These calculated values have been blurred a little, so none is exact

Calculations on a complex of Mg substituting for Si and an interstitial C atom at nearest-neighbour separation in 4H-SiC (space group P63mc) with approximate HSE06 (remark: Mg_Si–C_i(+2) can rearrange into a lower defect; Mg_Si–C_i can rearrange into a lower defect) yield a thermodynamic +2/+1 level above the valence band of 0.98 eV.